# Approximate values from a learned model (not simulated directly)

Calculations on Ca2MgAuN (P4/mmm) with ML-r²SCAN yield a states at the Fermi level of 0.416 per eV per atom. Calculations on CuHg2BSe4 (I-42m) with ML-r²SCAN yield a distance to the next valence band of its spin of 0.011 eV.